{"compound": "W (110)/AlN (10−10)", "method": "ML-r²SCAN+rVV10", "remark": "this method failed a lab check", "work of separation [J/m²]": 3.06}
{"compound": "Ir (001)/TaB (111)", "method": "ML-r²SCAN+rVV10", "remark": "this method failed a lab check", "work of separation [J/m²]": 5.79}